Machine-learning estimates, not calculations

surrogate r2SCAN+rVV10 predicts that Ir(111)/TiC(110) (remark: this method has passed no lab check, and failed one on pairs that react) has an ideal work of separation of 5.1 J/m².
surrogate r2SCAN+rVV10 gives the rhombohedral Sr$_3$P$_2$O$_8$(0001)/cubic AgI(111)B interface an ideal work of separation of 0.3 J/m².